Estimated by a model fitted to DFT

Calculations on an iron–sodium defect pair (Fe_i–Na_i) in baddeleyite-type hafnia with ML-predicted HSE yield a binding energy (Fe_i (q = +3) + Na_i (q = +1) -> (Fe_i-Na_i) (q = +4), > 0 is attractive) of -0.49 eV.